Formula; Theory; Remark; Density ρ [g/cm3]
non-crystalline lanthanum hafnium silicon zirconium oxide (La0.35Hf0.34Si0.16Zr0.15O1.825); ML-r²SCAN+rVV10; a learned potential made the glass; 6.62